# Estimates from a network trained on simulations for materials that may not exist

We ran ML-r2SCAN on amorphous Sb72Si16Zn12 oxide (remark: a learned potential made the glass) and found that its static dielectric constant is 12.6.

When amorphous aluminum niobium hafnium calcium oxide (Al₀.₄₄Nb₀.₃₆Hf₀.₁₄Ca₀.₀₆O₁.₉) is calculated with ML-r2SCAN (remark: a learned potential made the glass), the static dielectric constant is 14.9.

When a-As-Sn-Sb-Ge (27 at.% Sn, 17 at.% Sb and 11 at.% Ge, balance As) is calculated with ML-r2SCAN (remark: a learned potential made the glass), the static dielectric constant is 30.5.

We ran ML-r2SCAN on amorphous gallium tin zinc lanthanum oxide (Ga₀.₃₇Sn₀.₂₇Zn₀.₂₅La₀.₁₁O₁.₅₁) (remark: a learned potential made the glass) and found that its static dielectric constant is 14.6.

We ran ML-r2SCAN on amorphous tantalum aluminum hafnium oxide (Ta₀.₅₃Al₀.₂₄Hf₀.₂₃O₂.₁₄₅) (remark: a learned potential made the glass) and found that its static dielectric constant is 15.5.

We ran ML-r2SCAN on amorphous tantalum hafnium oxide (Ta₀.₆₄Hf₀.₃₆O₂.₃₂) (remark: a learned potential made the glass) and found that its static dielectric constant is 18.2.

When a-Ta-Hf-Zr-O (cation ratio Ta:Hf:Zr = 79:18:3) is calculated with ML-r2SCAN (remark: a learned potential made the glass), the static dielectric constant is 18.6.

When a-(B₀.₈La₀.₂)₂O₃ is calculated with ML-r2SCAN (remark: a learned potential made the glass), the static dielectric constant is 8.0.

We ran ML-r2SCAN on amorphous indium silicon tin oxide (In₀.₆₁Si₀.₂₃Sn₀.₁₆O₁.₆₉₅) (remark: a learned potential made the glass) and found that its static dielectric constant is 12.9.

When a-Ti-Pb-Si-O (cation ratio Ti:Pb:Si = 88:8:4) is calculated with ML-r2SCAN (remark: a learned potential made the glass), the static dielectric constant is 30.2.

When a-Ti₁₆.₃Nb₁₀.₆Zr₆.₃O₅₆.₈N₁₀ is calculated with ML-r2SCAN (remark: a learned potential made the glass), the static dielectric constant is 29.8.

When a-ITZO (In:Sn:Zn = 60:25:15) is calculated with ML-r2SCAN (remark: a learned potential made the glass), the static dielectric constant is 15.7.